Estimates, from a fitted model

For each compound: ML-estimated average atomic volume [Å³/atom]; ML-estimated highest phonon frequency [THz]
NdH5S2O8 | 11.02, 78.1
Li10Sn3 | 17.93, 11.4
NaTbP4S0.1O11.9 | 12.99, 37.6
Cs6SI4 | 47.9, 4.23
LaMn3BSe9 | 23.2, 16.6
Y2NaAs2H5O11 | 11.24, 63.7
LiTm2P11S31 | 24.8, 19.4
MgHg2SO6 | 13.52, 35.0
Cs2TeWO6 | 18.96, 28.0
Cu2H4B5SIN | 13.60, 88.9
ZnB3V0.05Ir3.95 | 11.38, 19.5
Y0.99Gd0.01Ru2H4.3 | 9.10, 44.6
H6N6O | 9.09, 98.7
Ca4MoN4O | 15.32, 29.7
Hg3Fe2O6 | 13.44, 20.4
KMg3MnN3 (Fm-3m) | 13.91, 20.8